Neural-network predictions (not first-principles results):

Formula  Space group  Case  Functional  Surface energy [J/m²]
RbCaScS3  P2_1/m  (001) face  ML-r²SCAN+rVV10  0.5